Properties predicted by machine learning for real and hypothetical materials

[ML-r²SCAN+rVV10] glassy germanium-tellurium-selenium (28 at.% Ge, 35 at.% Te and 37 at.% Se) (remark: a learned potential made the glass): density = 4.79 g/cm3
[ML-DFT-r2SCAN] Ba2(PO4)I (P2/m): mean κ_lat at 300 K with no phonon–isotope scattering (r2SCAN phonon BTE) = 1.12 W/(m·K)
[ML-DFT-r2SCAN] BaNiAg2 (Cmcm), neutral Ba vacancy, Ba-rich: energy of formation = 2.51 eV
[ML-HSE06 with spin–orbit coupling] Cd0.625Mg0.375S0.8125Te0.1875/InP heterojunction, (110) orientation, at the in-plane lattice constant of InP (remark: this method failed a lab check): CBM of InP relative to Cd0.625Mg0.375S0.8125Te0.1875 = -0.12 eV
[ML-r²SCAN+rVV10] BaMg2O3 (I4/mmm, tetragonal): predicted band gap = 3.19 eV
[ML-DFT-r2SCAN] Ca3GeTe (Pnma, orthorhombic), neutral Ca vacancy defect (Vac_Ca), Ca-rich: energy of formation = 2.01 eV
[ML-MS2] NdCrOS2 (C2/m, monoclinic): enthalpy of formation = -2.07 eV atom⁻¹
[ML-r²SCAN+rVV10] glassy La26.8B9.2Al4O60 (remark: a learned potential made the glass): elastic modulus = 78 GPa
[ML-DFT-r2SCAN] Li3BaMnN3 (R-3, rhombohedral), neutral N vacancy defect (Vac_N), N-rich: energy of formation = 2.57 eV
[ML-r²SCAN+rVV10] ZnSiP2 (I-42d), (110) surface: ionization potential = 5.76 eV
[ML-HSE06 with spin–orbit coupling] In0.75Ga0.25As0.9375Sb0.0625/Al0.0625Ga0.9375As0.9375P0.0625 on In0.75Ga0.25As0.9375Sb0.0625(001) (remark: this method failed a lab check): VBM of In0.75Ga0.25As0.9375Sb0.0625 relative to Al0.0625Ga0.9375As0.9375P0.0625 = -0.13 eV
[ML-DFT-HSE06] La3ScS6 (P21/m, monoclinic): optical permittivity ε_opt = 6.27
[ML-DFT-HSE06] CaHfSiO5 (C2/c): predicted band gap = 6.63 eV
[ML-r²SCAN+rVV10] glassy Sn19.4Hf10.2In4.4O65.9 (remark: a learned potential made the glass): elastic modulus = 132 GPa
[ML-DFT-r2SCAN] 3C-SiC(100)–RhTe2 interface: interfacial energy = 1.39 J m-2
[ML-DFT-r2SCAN] NdAgHg (P-6m2, hexagonal), (0001)-oriented surface: work function = 2.75 eV